Formula & Symmetry & Case & Method & Result \\
\hline
Sc$_{2}$S$_{3}$ & P$\bar{3}$1c & T/K = 300 & ML-r2SCAN & 90% thermal conductivity accumulation frequency 173 1/cm \\
Cr$_{2}$VSbO$_{9}$ & C2/c & - & ML-r2SCAN+U & saturation magnetization 0.327 T \\